The room-temperature ML-estimated volume per atom of Rb2SmF6 comes to 19.89 Å³ per atom.
The ML-estimated Debye temperature characteristic of orthorhombic NiB0.8P0.2 [Cmcm] is 489 K.
Summary
Pr2ZnSe2O2
ML-estimated static relative permittivity: 17.3
We take the ML-estimated electrical resistivity of Sm(MnS)2 to be 800 μΩ cm.